Learned estimates of DFT results for real and hypothetical materials (not first-principles results)

According to ML-r²SCAN with spin–orbit coupling, Mg₃ZnF₈ (Pm-3m, cubic) has a VB spin-splitting coefficient α of 0.0000 eV Å.

At the ML-r²SCAN with spin–orbit coupling level, UCs₂O₂F₄ (C2/m, monoclinic) shows a VB spin-splitting coefficient α of 0.0000 eV Å.